At the ML-r2SCAN+rVV10 level, Pb(111) on top of wolframite-structured ZnWO4(010) (remark: this method failed a lab check) shows a work of separation of 0.42 J/m².